Crystal  Theory  Remark  Estimated gap without tail states [eV]
melt-quenched amorphous Sb<sub>11</sub>Ge<sub>7</sub>Se<sub>69</sub>S<sub>13</sub>  ML-HSE06 hybrid DFT  a learned potential made the glass  2.00